These calculated values have been blurred a little, so none is exact.

The entry for the aluminum-silicon pair (AlHf–SiHf) in monoclinic hafnium(IV) oxide (remark: the host may rearrange around Al_Hf–Si_Hf(+1)) records the approximate HSE06 (+/0) CTL above the VBM as about 0.52 eV.
In this work, the (+/-) CTL above the VBM for Ga on Sn's site next to a vacancy of O in alpha-SnO (P4/nmm) at the approximate r²SCAN level is about 0.34 eV.
The (2+/0) CTL above the VBM for the boron-fluorine pair (BGa–FN) in wurtzite gallium mononitride (P63mc), according to approximate r²SCAN, is 2.49 eV.
As for the magnesium-vacancy pair (MgTi–VO) in rutile titanium(IV) oxide (remark: sensitive to the host's soft mode), the (0/-) CTL above the VBM with approximate HSE06 comes out at 2.84 eV.
